monoclinic Al6U4Na6Se15S5 in Cc, no. 9
functional: ML-r2SCAN+rVV10
hole mass: 15 m_e

rhombohedral In2MnPbI6 in R3, no. 146
functional: ML-r2SCAN+U+rVV10
predicted band gap: 2.3 eV

orthorhombic Y2Ge3 in Immm, no. 71
functional: ML-DFT (r2SCAN)
formation energy: -0.8 eV/atom

monolayer MoS2 on W(100)
functional: ML-r2SCAN+rVV10
unrelaxed work of separation: 2.8 J/m²

orthorhombic SnAg2I4(011) surface in Pnma, no. 62
functional: ML-r2SCAN+rVV10
surface energy: 0.2 J/m2

monoclinic Be2BO6N in P21, no. 4
functional: ML-DFT (r2SCAN)
shear modulus: 33 GPa

orthorhombic Nb2Ni4Zn3O12 in Cmm2, no. 35
functional: ML-r2SCAN+U
bulk modulus: 175 GPa

silicon lanthanum scandium oxide glass (La/(Si+La+Sc) = 0.18, Sc/(Si+La+Sc) = 0.14)
functional: ML-hybrid DFT (HSE06)
remark: a learned potential made the glass
predicted gap with tail states: 5.8 eV